Values estimated by a neural network for materials that may not exist.

Formula, Symmetry, Case, Functional, Remark, Result
tetragonal BiCa2In5, P4/mmm, -, ML-r²SCAN, -, formation energy -0.40 eV/atom
rhombohedral Mg3Ni3O8Pt, R-3m, -, ML-HSE06, -, electronic dielectric constant 4.03
hexagonal CSi9Ti15, P6_3mc, -, ML-GGA-PBEsol, -, bulk modulus 157 GPa
amorphous S79La21 oxynitride with 39% N, -, -, ML-r²SCAN, a learned potential made the glass, formation energy per atom -1.79 eV/atom
tetragonal Ga2MgO4, I-4, "O vacancy (Va_{O}) diffusion, ion charge: -2, path: the easiest", ML-r²SCAN+U on a learned potential's paths, -, migration energy 1.16 eV
rhombohedral CdCl6K4, R-3c, -, ML-r²SCAN+rVV10, -, formation energy -2.06 eV/atom
triclinic Ba2ClCo4O7, P-1, 300 K, ML-r²SCAN+U, -, lattice thermal conductivity κl in the absence of isotopic disorder 2.53 W/m·K
monoclinic BaBiSe7Sn2Sr2, C2/c, -, ML-r²SCAN, without LO-TO splitting, highest phonon wavenumber at q = 0 (without LO–TO splitting) 195 cm-1
Al0.875Ga0.125As0.25Sb0.75/InAlAs (43.75% In) heterojunction on GaSb(001), -, -, ML-HSE06 with spin–orbit coupling, this method failed a lab check, valence band offset of Al0.875Ga0.125As0.25Sb0.75 with respect to In0.4375Al0.5625As 0.28 eV
amorphous Sb63Se18Te19, -, -, ML-r²SCAN+rVV10, a learned potential made the glass, dens. 5.89 g cm⁻³
Ag, -, single gold impurity atom, ML-r²SCAN, -, E_sol relative to the pure solute element -0.10 eV
C12H14N6O, Cc, interstitial N, ML-HSE06, further charges may be stable, acceptor ionization energy (0/1-) 2.56 eV